ML-r2SCAN gives Ta2CoPN (space group P-4, No. 81) a total DOS at the Fermi energy of 0.396 per eV per atom.
ML-r2SCAN predicts that CdHf2S4 (space group Fd-3m, No. 227) has a total DOS at the Fermi energy of 0.494 per eV per atom.